La2GaBiO6 [P63] by ML-r²SCAN+rVV10 (remark: without LO-TO splitting) → highest Γ-point phonon frequency 672 cm^-1
cubic Mo (110)/hexagonal LiO (10-10) by ML-r²SCAN+rVV10 with HSE06 band edges (remark: this method failed a lab check) → electron injection barrier 2.92 eV
LiBaAs [P-6m2], substitutional oxygen on the arsenic site by ML-hybrid DFT (HSE06) (remark: further charges may be stable) → (0/+) charge transition level above the VBM 1.14 eV
(211) Zr2RuSb2 surface [Pn-3m] by ML-DFT (PBEsol) → E_surf 1.03 J m⁻²
InAs3O9 [C2221] by ML-hybrid DFT (HSE06) → estimated VBM–CBM gap 4.37 eV
ordered In0.5Al0.5P [R3m], phosphorus self-interstitial by ML-hybrid DFT (HSE06) (remark: further charges may be stable) → (0/+) charge transition level above the VBM 0.85 eV
interface of InAs with Zn0.3125Cd0.25Mg0.4375Se (substrate: ZnTe(001)) by ML-HSE06 with spin–orbit coupling (remark: this method failed a lab check) → valence band offset ΔE_v (positive if lower in Zn0.3125Cd0.25Mg0.4375Se) 1.08 eV
(100) CoNiCuSi surface [F-43m] by ML-DFT (r2SCAN) → ΔE_C* (r2SCAN) 2.07 eV
SrMn(CO3)2 [P321] by ML-DFT (r2SCAN) → valence-band hole effective mass 8.0 m₀
(001) YAgSe2 surface [P2_12_12_1], from the bulk band edges by ML-DFT (r2SCAN) → ionisation energy 5.86 eV
Ag2NiSn2Se6 [P-31m] by ML-DFT (r2SCAN) → enthalpy of formation -0.32 eV/atom
ScZrGa4 [P-62c] by ML-DFT (r2SCAN) → resistivity ρ at 300 K 45.9 μΩ cm